# ML estimates for known or invented materials (not calculations)

ML-r2SCAN shifted to the HSE06 gap run on Ta5NaRb2Cs2O15 (Pbam) finished: refractive index at 589 nm = 2.03
ML-r2SCAN+U shifted to the HSE06 gap run on Mn3CrP4O16 (Cc) finished: refractive index at 589 nm = 1.99
ML-r2SCAN shifted to the HSE06 gap run on Sn5Al6K3HF42 (R3m) finished: refractive index at 589 nm = 1.37
ML-r2SCAN shifted to the HSE06 gap run on Bi2SrSiO6 (P2_1/c) finished: refractive index at 589 nm = 2.13
ML-r2SCAN+rVV10 shifted to the HSE06 gap run on Na2BeGeS4 (I-4) finished: refractive index at 589 nm = 2.20
ML-r2SCAN shifted to the HSE06 gap run on Ba2OF2 (P4_2/mcm) finished: refractive index at 589 nm = 1.68
ML-r2SCAN shifted to the HSE06 gap run on TaYO4 (C2/c) finished: refractive index at 589 nm = 2.07
ML-r2SCAN+U shifted to the HSE06 gap run on Zn7Te6O18Cl2 (R-3) finished: refractive index at 589 nm = 1.98
ML-r2SCAN+rVV10 shifted to the HSE06 gap run on TlCI4 (P2_1/c) finished: refractive index at 589 nm = 2.66
ML-r2SCAN shifted to the HSE06 gap run on Ca2MoO7Te (P2_1) finished: refractive index at 589 nm = 1.96
ML-r2SCAN shifted to the HSE06 gap run on UCsKO4 (I4mm) finished: refractive index at 589 nm = 1.90
ML-r2SCAN shifted to the HSE06 gap run on Ca2CsP5O15 (Pc) finished: refractive index at 589 nm = 1.57
ML-r2SCAN shifted to the HSE06 gap run on Rb2OHI (P2_1/m) finished: refractive index at 589 nm = 1.68
ML-r2SCAN shifted to the HSE06 gap run on PaNaSeS2 (P4/mmm) finished: refractive index at 589 nm = 3.33
ML-r2SCAN+rVV10 shifted to the HSE06 gap run on Sc2AgInSe5 (Cmc21) finished: refractive index at 589 nm = 3.37
ML-r2SCAN+rVV10 shifted to the HSE06 gap run on In4CrTe6S3 (P-1) finished: refractive index at 589 nm = 3.27
ML-r2SCAN shifted to the HSE06 gap run on Na4H3Sn3O12Br (P-1) finished: refractive index at 589 nm = 1.70
ML-r2SCAN+rVV10 shifted to the HSE06 gap run on Tl2ZnSe4 (Pnma) finished: refractive index at 589 nm = 3.57
ML-r2SCAN+rVV10 shifted to the HSE06 gap run on C4H6S4 (P21/c) finished: refractive index at 589 nm = 2.21
ML-r2SCAN shifted to the HSE06 gap run on CuEuB5O10 (Ibam) finished: refractive index at 589 nm = 1.75
ML-r2SCAN shifted to the HSE06 gap run on Sr2GeO4 (R-3) finished: refractive index at 589 nm = 1.74
ML-r2SCAN shifted to the HSE06 gap run on Pr2NHTe (I-4m2) finished: refractive index at 589 nm = 3.22
ML-r2SCAN+rVV10 shifted to the HSE06 gap run on CLi3Br3Sn (Pnma) finished: refractive index at 589 nm = 2.07
ML-r2SCAN shifted to the HSE06 gap run on Na2SeHBr (P2_1/m) finished: refractive index at 589 nm = 1.82